Surrogate-model predictions

formula  functional  remark  W_sep [J/m²]
Nb (110) on a CaGe2O5 (100) substrate  estimated r²SCAN+rVV10  this method failed a lab check: work of separation  2.58
PtIn2 (110) on a TbHg (110) substrate  estimated r²SCAN+rVV10  -  2.07
P6/mmm YCu5(0001) on P63/mmc Na3As(10-10)  estimated r²SCAN+rVV10  this method failed a lab check: work of separation  1.29
P-4m2 Si3Ge(110) [diamond structure (100)] on F-43m GaAs(110)  estimated r²SCAN+rVV10  -  1.39
F-43m SiGe(110) on C2/m Y2Si2O7(010)  estimated r²SCAN+rVV10  -  0.7
Pm-3m ScPd3(110) on Cmcm Pd3Te2(010)  estimated r²SCAN+rVV10  -  2.76
ScB12 (100) on a NbGa3 (001) substrate  estimated r²SCAN+rVV10  -  3.45
NiTe2 (0001) on a TlBr (110) substrate  estimated r²SCAN+rVV10  this method failed a lab check: work of separation  0.35
Ti2GaN (0001) on a 6H SiC (0001)B substrate  estimated r²SCAN+rVV10  this method failed a lab check: work of separation  6.24
Tc (10-11) on a HfH2 (101) substrate  estimated r²SCAN+rVV10  -  3.91
Sr4As2O (001) on a NaYS2 (10-14) substrate  estimated r²SCAN+rVV10  -  0.65
P63/mmc V2GaC(10-10) on Pmn21 TaIrTe4(001)  estimated r²SCAN+rVV10  -  0.75